At the ML-r2SCAN+rVV10 level, a-Si0.51Nb0.31B0.18O1.66N0.27 (remark: a learned potential made the glass) shows a mass density of 3.05 g cm⁻³.
At the ML-r2SCAN+rVV10 level, monolayer MoS2 on PtTe shows a work of adhesion W_adh for rigid separation of 0.33 J/m^2.
According to ML-r2SCAN+rVV10, CH6CaN2O10Re2 (space group P-1, No. 2) has a CBM effective mass of 13.2 m0.
At the ML-r2SCAN+rVV10 level, a-Ge36Te13S51 (at.%) (remark: a learned potential made the glass) shows a mass density of 3.48 g cm⁻³.
According to ML-r²SCAN, KTaRh2S9 (space group P21, No. 4) has a CBM effective mass of 3.0 m0.
At the ML-r2SCAN+U level, MgAl4O8 (space group R-3m, No. 166) (300 K) shows an isotopically pure lattice thermal conductivity of 19.1 W m⁻¹ K⁻¹.
At the ML-r²SCAN level, the RhAg2(0 0 1) surface (space group Pnnm, No. 58) shows an E_vac − EF of 4.41 eV.
According to ML-r2SCAN+rVV10, SrMgCdB2Se6 (space group Pm, No. 6) (remark: without LO-TO splitting) has a highest optical phonon frequency at Γ of 747 cm⁻¹.
According to ML-r²SCAN, Hf26O49Se3 (space group P1) has an incompressibility of 190 GPa.
At the ML model of a learned potential level, amorphous Y51Al32Ta17 oxide shows a mass density of 5.26 g cm⁻³.
According to ML-HSE06, GePoO4 (space group P1) has a high-frequency dielectric constant of 4.13.
According to ML-PBEsol, the NiRh2Al3(1 0 3) surface (space group P4/mmm, No. 123) has an E_surf of 2.02 J/m^2.
According to ML-r2SCAN with HSE06's shift, a-Ge16As10Se74 (at.%) (remark: a learned potential made the glass; this method failed a lab check) has an estimated band gap energy by the Tauc method of 1.69 eV.
At the ML-HSE06 level, a-Ge36As4Sb13S47 (at.%) (remark: a learned potential made the glass) shows an estimated band gap (tail states excluded) of 1.92 eV.
According to ML-HSE06, on the structure from rev-vdW-DF2, Ga2SiTe (space group P-4m2) has an electronic contribution to the relative permittivity at the HSE06 level of 11.6.
According to ML-r2SCAN on a learned potential's paths, Ca migration by the vacancy mechanism in Ca3ZnCoO6 (space group C2/c) (charge: 1, path: the easiest) has a barrier height for migration of 1.24 eV.